Surrogate-model predictions (not simulated directly):

Compound & Space group & Method & Widest gap in the phonon density of states [cm-1] \\
\hline
Sc₄CoNi₂Pt & R3̄m, No. 166 & ML-DFT (r2SCAN) & 6 \\
KLiPbS₂ & P1̄, No. 2 & ML-r2SCAN+rVV10 & 22 \\
Ag3Cu3P2S8 & P1 & ML-DFT (r2SCAN) & 75 \\
La₃ZrInPt₂₈ & Cmcm, No. 63 & ML-DFT (r2SCAN) & 1 \\
AuSc₅S₈ & F4̄3m, No. 216 & ML-DFT (r2SCAN) & 9 \\
LaTiO3F & P-62c & ML-DFT (r2SCAN) & 6 \\
TiPdSi & P6̄2m, No. 189 & ML-DFT (r2SCAN) & 55 \\
SrGe₂(BO₃)₂ & P2₁/c, No. 14 & ML-DFT (r2SCAN) & 173 \\
SrCa₂MoN₄ & Pbca, No. 61 & ML-DFT (r2SCAN) & 195 \\
Zr₃Pd₂B₅ & R3̄m, No. 166 & ML-DFT (r2SCAN) & 122 \\
CuF₅ & Pbcm, No. 57 & ML-r2SCAN+U+rVV10 & 116 \\
Ga₂Ir₂O₅ & R3̄m, No. 166 & ML-DFT (r2SCAN) & 40 \\
Ti3Ru2Pt & P4/mmm & ML-DFT (r2SCAN) & 2 \\
Sr₂ZnBiAs & P2₁/m, No. 11 & ML-r2SCAN+rVV10 & 47 \\
LaSc₃N₄ & I4/mmm, No. 139 & ML-DFT (r2SCAN) & 4 \\